Surrogate-model predictions

formula	method	remark	work of separation [J/m²]
fcc Ni(110) grown on orthorhombic Ti9Se2(010)	ML-r2SCAN+rVV10	-	3.6
rutile RuO2(110) grown on cubic AgCl(100)	ML-r2SCAN+rVV10	this method failed a lab check: work of separation	0.8